Sr2NF [Fd-3m], neutral N vacancy, μ_N at the N-rich limit by ML-r2SCAN → formation energy 2.7 eV
monolayer MoSe2 on TiN(100) by ML-r2SCAN+rVV10 with HSE06 band edges (remark: this method failed a lab check) → electron injection barrier 0.2 eV
Ca2Nd6AlZn3 [Cmme] by ML-r2SCAN → ΔHf -0.2 eV per atom
HfBeS3 [Pnma], S vacancy by ML-HSE06 (remark: further charges may be stable) → (+/0) thermodynamic transition level above the valence band edge 2.0 eV
MgSiN2 [Pna21], (1 0 0) surface, from the bulk band edges by ML-HSE06 → VBM depth below vacuum 6.2 eV
monolayer MoSSe (Se side down) on Pb(100) by ML-r2SCAN+rVV10 → work per unit area to rigidly separate the interface 0.4 J/m²
InAs0.125P0.875/InAs0.5625P0.4375 on GaSb(001) by ML-HSE06 + SOC (remark: this method failed a lab check) → VBO (InAs0.125P0.875 − InAs0.5625P0.4375) -0.1 eV
Zr2Pt3La3 [R32] by ML-r2SCAN → ΔHf -0.9 eV per atom
Mn3Sn3Ru2S12 [F-43m] by ML-r2SCAN → B0 74 GPa
YTiNbMo2O12 [Cm] by ML-r2SCAN+rVV10 → ΔHf -2.8 eV per atom
BaAl2O4 [Pnma] by ML-r2SCAN+U, with HSE06's ε∞ → total (electronic + ionic) dielectric constant 14
V(110)/LiYF4(112) stack by ML-r2SCAN+rVV10 with HSE06 band edges → electron injection barrier 3.5 eV
Hf6InCu2 [Immm] by ML-r2SCAN → plasma frequency ωp 2.0 eV
Mg4VSe5 [C2/m] by ML-r2SCAN+rVV10 → electron effective mass 0.6 m_0
amorphous aluminum hafnium oxynitride (Hf/(Al+Hf) = 0.47, N/(N+O) = 0.17) by ML-r2SCAN+rVV10 (remark: a learned potential made the glass) → ρ 6.7 g/cc
RaAl2Se4 [I422], Se vacancy, in the growth limit that most favours this defect by ML-r2SCAN+rVV10 with HSE06 band edges (remark: further charges may be stable) → defect formation energy at mid-gap 1.8 eV
SrAl2Si2O8 [P21/c], for T = 300 K by ML-r2SCAN → monoisotopic lattice thermal conductivity 4 W/(m K)
fcc Rh(111) on top of hexagonal Zn(0001) by ML-r2SCAN+rVV10 (remark: this method failed a lab check) → work per unit area to separate the interface into two free surfaces 3.5 J/m²
Ba4Ag2Au [C2/m] by ML-r2SCAN → ΔHf -0.4 eV per atom
CaSbO2Br [P21/m] by ML-r2SCAN → effective mass (holes) 1.4 m_0
La2MgSn2 [C2/m] by ML-r2SCAN → plasma frequency ωp 1.5 eV
Ge3SeS2 [Pnma], (0 0 1) surface, from the bulk band edges by ML-HSE06 → VBM depth below vacuum 5.2 eV
β-AlIn0.25Ga0.75O3/β-AlIn0.5Ga0.5O3 on β-Al0.25Ga1.75O3(010) by an ML model of a dielectric-dependent hybrid + SOC (remark: this method failed a lab check) → VBO (β-AlIn0.25Ga0.75O3 − β-AlIn0.5Ga0.5O3) 0.0 eV
LuGaO3 [Pnma] by ML-r2SCAN+rVV10 (remark: without LO-TO splitting) → highest Γ-point phonon frequency 680 cm⁻¹
TlDySe2 [R-3m], H interstitial by ML-HSE06 (remark: further charges may be stable; 4f levels left out) → (0/−) thermodynamic transition level above the valence band edge 0.3 eV
CsGaP2 [P-421m] by ML-r2SCAN → B0 32 GPa
Cu2RuO6 [P2/m] by ML-r2SCAN → shear modulus 61 GPa
Y4Hf2Sc3N9 [Immm], (0 1 0) surface by ML-r2SCAN+rVV10 → vacuum work function 1.9 eV
Ho3Al2Cd6GaS12 [C2221] by ML-r2SCAN (remark: without LO-TO splitting) → highest Γ-point phonon frequency 460 cm⁻¹
BeTe [P63mc], substitutional Cl on the Te site by an ML model of the study of a defect (r2SCAN+rVV10, against HSE06's band edges) (remark: further charges may be stable) → formation energy of the defect with the Fermi level at mid-gap, under growth conditions that favour it 1.8 eV
Hf4RhTe [F-43m] by ML-r2SCAN → ΔHf -0.5 eV per atom
Mg2IrO4 [Pna21] by ML-r2SCAN → effective mass (holes) 4 m_0